Machine-learning estimates, not calculations

β-Ga2O3, nearest-neighbor pair of strontium in place of one gallium atom and strontium in place of one gallium atom; estimated HSE06; binding energy for E_F pinned at the host's own trapped hole's level: -0.14 eV
crystalline InGaZnO4, with Ga and Zn ordered in rows, Li_Zn-Te_O complex; ML-HSE06 (remark: shallow levels aren't counted); 0/-1 level relative to the VBM: 1.84 eV
Si2N2O (space group Cmc21), nearest-neighbour configuration of Cu at a site normally held by Si and Be at a site normally held by Si; ML-predicted HSE06 (remark: shallow levels aren't counted); +1/0 level, VBM-referenced: 0.22 eV
Si, interstitial W in charge state +1, diamond-cubic; surrogate HSE06; kinetic barrier to long-range diffusion: 1.88 eV